# Predictions of a model fitted to DFT for materials that may not exist (not first-principles results)

ML-r2SCAN+U run on NiV2O4 [C2/m] finished: largest atomic moment = 1.62 μB